{"compound": "RuNi5P", "space_group": "P4/mmm, No. 123", "method": "ML-r²SCAN", "predicted band gap Eg [eV]": 0.00}